Compound; Functional; Remark; Barrier height ΦBn [eV]
HfCo2 on 6H-SiC(0001); ML-r²SCAN with HSE06 band edges; this method failed a lab check; 1.05
Cr₃Ge contact to InAlAs₂ (110); ML-r²SCAN with HSE06 band edges; this method failed a lab check; 0.46
WB contact to β-Ga₂O₃ (001); ML-r²SCAN with HSE06 band edges; this method failed a lab check; 0.57
TiCr₂ contact to Ge (111); ML-r²SCAN with HSE06 band edges; this method failed a lab check; 0.50
ReSi contact to 3C-SiC (001); ML-r²SCAN with HSE06 band edges; this method failed a lab check; 0.50
NiP3 on AlN(0001); ML-r²SCAN with HSE06 band edges; this method failed a lab check; 2.14
LaB₆ contact to AlGaN₂ (0001); ML-r²SCAN with HSE06 band edges; this method failed a lab check; 0.72
AuIn₂ contact to α-Ga₂O₃ (0001); ML-r²SCAN with HSE06 band edges; this method failed a lab check; 1.32
Sr5Si3 on AlAs(001); ML-r²SCAN with HSE06 band edges; this method failed a lab check; 0.77
Nb₃Sb contact to ZnO (0001); ML-r²SCAN with HSE06 band edges; this method failed a lab check; -0.58
ScPd contact to N-terminated diamond (001); ML-r²SCAN with HSE06 band edges; this method failed a lab check; 3.58
ScPd contact to O-terminated diamond (111); ML-r²SCAN with HSE06 band edges; this method failed a lab check; 4.02
YH2 on AlN(0001); ML-r²SCAN with HSE06 band edges; this method failed a lab check; 1.18
VNi₂Ga contact to AlGaAs₂ (001); ML-r²SCAN with HSE06 band edges; this method failed a lab check; 0.79
WN contact to AlGaSb₂ (001); ML-r²SCAN with HSE06 band edges; this method failed a lab check; 0.40
NbRh contact to AlSb (001); ML-r²SCAN with HSE06 band edges; this method failed a lab check; 1.00
YGe contact to SiGe (001); ML-r²SCAN with HSE06 band edges; this method failed a lab check; 0.52
CoAs contact to Si (110), with interfacial Ag; ML-r²SCAN with HSE06 band edges; this method failed a lab check; 0.53
ScNi on H-terminated diamond(111); ML-r²SCAN with HSE06 band edges; this method failed a lab check; 3.98
Ti₃Pd₅ contact to 4H-SiC (0001̄); ML-r²SCAN with HSE06 band edges; this method failed a lab check; 1.39
LaGe contact to H-terminated diamond (110); ML-r²SCAN with HSE06 band edges; this method failed a lab check; 3.82
W2Te on 3C-SiC(001); ML-r²SCAN with HSE06 band edges; this method failed a lab check; 0.31
Cr₃Ga contact to BAs (110); ML-r²SCAN with HSE06 band edges; this method failed a lab check; 1.34
V₃B₂ contact to diamond (001); ML-r²SCAN with HSE06 band edges; this method failed a lab check; 3.94